Surrogate-model predictions

{"formula": "hexagonal ZrB2 (10-11) on top of cubic PtIn2 (110)", "xc": "ML-estimated r2SCAN+rVV10", "work of separation [J/m²]": 2.38}
{"formula": "cubic Pt (111) on top of tetragonal CaCrO4 (101)", "xc": "ML-estimated r2SCAN+rVV10", "remark": "this method failed a lab check: work of separation", "work of separation [J/m²]": 0.82}